Machine-learning estimates, not calculations

formula & method & remark & work of separation W$_{sep}$ [J m-2] \\
\hline
I4/mcm Mo5Si3(101) on I4/mcm V5Si3(101) & ML-estimated r²SCAN+rVV10 & - & 5.41 \\
bcc W (111) on a CuTe (001) substrate & ML-estimated r²SCAN+rVV10 & - & 2.11 \\
Pt$_3$Sn (111) in contact with Y-terminated YB$_2$ (11−21) & ML-estimated r²SCAN+rVV10 & this method has passed no lab check, and failed one on pairs that react & 3.13 \\
Pm-3m BaSnO3(100) on Pm-3m Ca3PN(100) & ML-estimated r²SCAN+rVV10 & - & 2.36 \\
W$_2$B (101) on an InGaSb$_2$ (001) [zincblende (100)] substrate & ML-estimated r²SCAN+rVV10 & this method failed a lab check: work of separation & 2.56 \\
ferroelectric orthorhombic HfO$_2$ (210) on a ZnSnF$_6$ (01-12) substrate & ML-estimated r²SCAN+rVV10 & - & 1.21 \\
Pm-3m ScRh3(100) on Fm-3m NdTe(100) & ML-estimated r²SCAN+rVV10 & - & 2.95 \\
TbMg (110) on a MgB$_2$ (10-11) substrate & ML-estimated r²SCAN+rVV10 & - & 2.24 \\